# Estimates from a network trained on simulations (not first-principles results)

| crystal | space group | functional | bare Drude plasma energy [eV] |
|---|---|---|---|
| As2CuZr | P4/nmm | ML-r²SCAN | 4.57 |
| Ce3In11Pd | P4/mmm | ML-r²SCAN | 3.42 |
| BaPd2Zn3 | Cmcm | ML-r²SCAN | 3.43 |
| CsEuS2 | R-3m | ML-r²SCAN+rVV10 | 1.26 |
| BiCa2Ge | Cmcm | ML-r²SCAN+rVV10 | 3.05 |
| Ba2Ge3Zn6 | P-62m | ML-r²SCAN | 2.61 |
| PtTi2Ni2 | P4/mbm | ML-r²SCAN | 3.28 |
| Ca5Ga2Ge5Ni3Sr5 | P-4m2 | ML-r²SCAN+rVV10 | 2.14 |
| Bi7GeIn8Pt8 | R3m | ML-r²SCAN | 4.47 |
| Er8La2S24Ti13 | Immm | ML-r²SCAN | 2.19 |
| AlFe2Sn | Fm-3m | ML-r²SCAN | 3.79 |
| Sc6V6Mo5C15 | P-62m | ML-r²SCAN | 2.22 |
| Al5CuGa2 | Cmcm | ML-r²SCAN | 6.98 |
| MnScTi2 | P4/mmm | ML-r²SCAN | 3.23 |
| AgY2Zn2 | P4/mbm | ML-r²SCAN | 4.00 |
| CCaLa2 | P-3m1 | ML-r²SCAN | 2.76 |
| Ga3Ir4Mg | R-3m | ML-r²SCAN | 5.40 |
| AlBaGa2Ni4 | R-3m | ML-r²SCAN | 4.48 |
| CaPtSc | P4/nmm | ML-r²SCAN | 3.05 |
| Cu2SbTe3 | Cc | ML-r²SCAN | 2.42 |
| Pt7V6 | R-3m | ML-r²SCAN | 2.22 |
| GaGe2SrZn | Imm2 | ML-r²SCAN | 5.15 |
| Er2PdIn | P4/mmm | ML-r²SCAN | 4.74 |
| La3PtRh | P2_1/m | ML-r²SCAN | 2.55 |